Estimates, from a fitted model

The room-temperature ML-estimated low-frequency dielectric constant for BaCS3 is approximately 10.3.

The room-temperature ML-estimated low-frequency dielectric constant for Cs4GaI15Te2 is approximately 8.1.